compound; functional; remark; hole barrier from the first layer into the second [eV]
BaTi0.75Sn0.25O3/LaScO3 heterojunction, (001) orientation, at the in-plane lattice constant of SrTiO3; an ML model of a dielectric-dependent hybrid with spin–orbit coupling; this method failed a lab check; -0.12
β-AlGaO3/β-Al0.75In0.5Ga0.75O3 heterojunction, (−201) orientation, at the in-plane lattice constant of β-Al0.75Ga1.25O3; an ML model of a dielectric-dependent hybrid with spin–orbit coupling; this method failed a lab check; -0.57
Sr0.5Ca0.5Zr0.75Sn0.25O3/YScO3 heterojunction, (001) orientation, at the in-plane lattice constant of KNbO3; an ML model of a dielectric-dependent hybrid with spin–orbit coupling; this method failed a lab check; -0.74
Pb0.5Sr0.5SnO3/BiLuO3 heterojunction, (001) orientation, at the in-plane lattice constant of SrTiO3; an ML model of a dielectric-dependent hybrid with spin–orbit coupling; this method failed a lab check; -0.58
β-Ga1.5In0.5O3/β-Ga2O3 heterojunction, (010) orientation, at the in-plane lattice constant of β-Ga2O3; an ML model of a dielectric-dependent hybrid with spin–orbit coupling; this method failed a lab check; 0.05
β-Ga2O3/β-Ga1.75Al0.25O3 heterojunction, (−201) orientation, at the in-plane lattice constant of β-Al0.5In0.25Ga1.25O3; an ML model of a dielectric-dependent hybrid with spin–orbit coupling; this method failed a lab check; 0.01
β-Al0.75In0.5Ga0.75O3/β-Al1.5In0.5O3 on β-Al0.25Ga1.75O3(010); an ML model of a dielectric-dependent hybrid with spin–orbit coupling; this method failed a lab check; 0.29
Ca0.5Ba0.5HfO3/SrSnO3 heterojunction, (001) orientation, at the in-plane lattice constant of Y0.5Bi0.5ScO3; an ML model of a dielectric-dependent hybrid with spin–orbit coupling; this method failed a lab check; 0.22
Ca0.5Sr0.5TiO3/CaHfO3 heterojunction, (001) orientation, at the in-plane lattice constant of Ba0.5Sr0.5TiO3; an ML model of a dielectric-dependent hybrid with spin–orbit coupling; this method failed a lab check; 0.66
β-Al0.75In0.5Ga0.75O3/β-In0.5Al1.5O3 heterojunction, (010) orientation, at the in-plane lattice constant of β-Al0.25In0.25Ga1.5O3; an ML model of a dielectric-dependent hybrid with spin–orbit coupling; this method failed a lab check; 0.26
Na0.5K0.5NbO3/KSb0.5Ta0.5O3 heterojunction, (001) orientation, at the in-plane lattice constant of LaScO3; an ML model of a dielectric-dependent hybrid with spin–orbit coupling; this method failed a lab check; 0.53
KNb0.5Ta0.5O3/Pb0.5Sr0.5ZrO3 heterojunction, (001) orientation, at the in-plane lattice constant of KTa0.5Nb0.5O3; an ML model of a dielectric-dependent hybrid with spin–orbit coupling; this method failed a lab check; -0.97
LaScO3/Ca0.5Ba0.5ZrO3 heterojunction, (001) orientation, at the in-plane lattice constant of BaSnO3; an ML model of a dielectric-dependent hybrid with spin–orbit coupling; this method failed a lab check; 0.50
LaScO3/BiInO3 heterojunction, (001) orientation, at the in-plane lattice constant of YInO3; an ML model of a dielectric-dependent hybrid with spin–orbit coupling; this method failed a lab check; -0.85
SrHfO3/PbTi0.25Hf0.75O3 heterojunction, (001) orientation, at the in-plane lattice constant of Sr0.5Pb0.5SnO3; an ML model of a dielectric-dependent hybrid with spin–orbit coupling; this method failed a lab check; -1.32
BaTiO3/NaTaO3 on K0.5Ag0.5TaO3(001); an ML model of a dielectric-dependent hybrid with spin–orbit coupling; this method failed a lab check; 0.45